Estimates, from a fitted model

ML-estimated band gap E_g [eV]
Hf6Pr3N11 is 1.7
Cs2AgBi0.94Ho0.06Cl6 is 2.8
Tl3VLiTe4 [P-43m] is 0.9
NiAlBaPS5 is 1.6
Bi3Sn3Tl2Cs3Te15 is 0.56
BiSeNO is 1.1
KSbLi2 is 1.5
YCsS2 is 3.9
As0.95P0.05 is 0.70
Sm2O2CN2 is 4.3
MgNa2GeS4 is 3.6
Ni3Nb2O8 [P21/c] is 2.7
Nb2SiTe3.6S0.4 is 0.38
AgPPbS3 is 2.2
RbYGeS4 is 3.2
RbTi2BiO6 is 3.3
Cs4Na3Sb3Se8 is 2.1
Zn1.8Ba0.2NbN3 is 2.4
Co0.9Cu0.1Sb3 is 0.19
Sn3GaTlGe3Se14 is 1.7
InTeRu is 0.39
KHoGeS4 is 3.1
AgGa0.8In0.2Te2 is 1.2
GaK3Sb2 is 0.9